Estimated by a model fitted to DFT

| Compound | Theory | Remark | Result |
|---|---|---|---|
| hexagonal Dy (0001)/hexagonal Tm (10-11) stack | ML-r2SCAN+rVV10 | - | work per unit area to separate the interface into two free surfaces 2.3 J/m2 |
| P21/m TaS3(10-1) on Pnma Ir3Si4(100) | ML-r2SCAN+rVV10 | - | work per unit area to separate the interface into two free surfaces 1 J/m2 |
| cubic ScF3 (110)/hexagonal InGaO3 (11-20) stack | ML-r2SCAN+rVV10 | - | work per unit area to separate the interface into two free surfaces 1.2 J/m2 |
| SnSe (010) [Cmcm]/cubic PbSe (100) stack | ML-r2SCAN+rVV10 | - | work per unit area to separate the interface into two free surfaces 0.4 J/m2 |
| rhombohedral Zr3O (11-23)/tetragonal ZnF2 (100) stack | ML-r2SCAN+rVV10 | this method failed a lab check: work of separation | work per unit area to separate the interface into two free surfaces 2.8 J/m2 |
| P6/mmm AlB2(10-12) on Pm-3m TmMg(100) | ML-r2SCAN+rVV10 | - | work per unit area to separate the interface into two free surfaces 3.5 J/m2 |
| A15 Nb3Au (111)/orthorhombic AgCu2PS4 (010) stack | ML-r2SCAN+rVV10 | this method failed a lab check: work of separation | work per unit area to separate the interface into two free surfaces 3.3 J/m2 |
| trigonal SrMg2Sb2 (0001)/rhombohedral RbHoSe2 (0001) stack | ML-r2SCAN+rVV10 | - | work per unit area to separate the interface into two free surfaces 0.2 J/m2 |
| fcc Rh (100)/anti-ThCr2Si2-type Gd2BiO2 (001) stack | ML-r2SCAN+rVV10 | - | work per unit area to separate the interface into two free surfaces 3.8 J/m2 |
| cubic NaF (100)/trigonal HfSe2 (0001) stack | ML-r2SCAN+rVV10 | - | work per unit area to separate the interface into two free surfaces 0.3 J/m2 |
| Cd (0001)/Hf-ended aluminium diboride-structured HfB2 (0001) stack | ML-r2SCAN+rVV10 | this method has passed no lab check, and failed one on pairs that react | reversible work per unit area to separate the interface into two free surfaces 3.1 J/m2 |
| I4/mmm Pt2Si(112) on Cmcm ZrSi(010) | ML-r2SCAN+rVV10 | - | work per unit area to separate the interface into two free surfaces 3 J/m2 |